{"compound": "Sc3Cr3Te2Se2", "space_group": "P21/m, No. 11", "method": "ML-HSE06", "predicted band gap [eV]": 0.00}
{"compound": "Pb(001) on N-ended TaN(10−12) (tungsten carbide structure)", "method": "ML-r2SCAN+rVV10", "remark": "this method failed a lab check", "work of separation [J/m²]": 0.86}
{"compound": "zirconium titanium beryllium oxide (ZrTi3Be4O12)", "space_group": "P212121, No. 19", "method": "ML-r2SCAN", "bulk modulus [GPa]": 203}
{"compound": "YBiHgSe3", "space_group": "P21/m", "method": "ML-r2SCAN+rVV10", "electron effective mass [m_e]": 0.40}
{"compound": "NiCr2Te4", "space_group": "C2/m", "system": "(10-1) surface", "method": "ML-r2SCAN", "surface energy [J/m2]": 0.37}
{"compound": "La3CrN5", "space_group": "I4/mcm", "method": "ML-r2SCAN", "hole mass [m_e]": 0.84}
{"compound": "CuZn(110) on CaTiO3(001) (orthorhombic perovskite structure)", "method": "ML-r2SCAN+rVV10", "remark": "this method failed a lab check", "work of separation [J/m²]": 0.86}
{"compound": "Bi-doped Ni at 850 K", "method": "ML-r2SCAN", "free energy of segregation to grain boundaries [eV]": -1.14}
{"compound": "LiMgBiMoO6", "space_group": "C2", "method": "ML-HSE06", "predicted band gap [eV]": 3.63}
{"compound": "ML MoS2 contacted by NiTe2", "method": "ML-r2SCAN+rVV10", "unrelaxed work of separation [J/m²]": 0.30}
{"compound": "cubic LaRu2(111)/tetragonal SrS2(112)", "method": "ML-r2SCAN+rVV10 with HSE06 band edges", "remark": "this method failed a lab check", "electron barrier [eV]": 0.88}
{"compound": "Cd2Se7Au6", "space_group": "Pnnm", "method": "ML-r2SCAN+rVV10", "hole mass [m_e]": 0.87}